Estimates, from a fitted model

# ML-estimated highest zone-center phonon frequency [cm-1]; ML-estimated Debye temperature [kelvins]
La₂Ir₂O₇, 647 391
rhombohedral CBr (R3̄m), 1365 166
Ca₂CoO₃F, 687 443
KLiTe2, 322 162
Mn₃GaGe₂, 296 390
I₀.₃Br₀.₇, 240 108
Sr2CuSO6, 1127 371
Li0.2K0.8DyF4, 473 320
ErGaO3, 694 486
SrZnO₃, 725 384
NiBSiS4F, 961 324
VCrWO₇, 1013 376
Co₂BiHO₅, 1571 350
Re0.7Mo0.3C, 684 610
SbSF, 406 211
VH₂WN₃, 1924 517
tetragonal Rb₀.₇Mo₀.₃O₂ (I4/mmm), 949 222
YCd₄Sb₃O₁₀, 696 277
Cu3TeSe3Br, 226 198
KSe₂, 260 165
Ga₄GeSe₇, 302 231
Li₂GeS₆Cl₂O₁₄, 1147 285
Cs₂K₃NbH₂O₆, 1808 224
FeAgAs, 247 240
La2Zn0.04Mn0.96NiO6Pb0.1, 661 400
S₀.₉Te₀.₁, 473 179
NaCdCO₃F, 1529 344
Zn₂CaWO₆, 828 416
Ge₆Cl₄O₂, 650 206
Ba3YbTa2RhO11, 822 374
PtCoBi, 208 188
Mn₄ZnN₃, 620 486